monoclinic BiHgO₂Cl (C2/c, no. 15) by ML-r²SCAN => mean electron effective mass 0.64 m_e
monoclinic Ba₁₀V₄Fe₇Mo₄WO₄₂ (Pc, no. 7) by ML-r2SCAN+U => mean electron effective mass 4.6 m_e
triclinic Ba₇TiN₆ (P-1, no. 2) by ML-r²SCAN => mean electron effective mass 0.76 m_e
monoclinic TlPbVCl₆ (P2₁, no. 4) by ML-r2SCAN+U+rVV10 => mean electron effective mass 10.0 m_e